Estimated by a model fitted to DFT

Calculations on cubic ScPt₃(111) grown on α2-Ti₃Al(0001) with ML-predicted r2SCAN+rVV10 yield an interfacial work of separation of 5.11 J/m2.
Calculations on cubic Co₂MnSi(211) grown on orthorhombic GeS(100) with ML-predicted r2SCAN+rVV10 (remark: this method failed a lab check: work of separation) yield an interfacial work of separation of 1.46 J/m2.
With ML-predicted r2SCAN+rVV10, we obtain for trigonal Ti₂O(011̄1) grown on fcc Pt(111) an interfacial work of separation of 5.03 J/m2.
With ML-predicted r2SCAN+rVV10, we obtain for hexagonal LaZn₅(112̄1) grown on cubic TiC(100) an interfacial work of separation of 2.15 J/m2.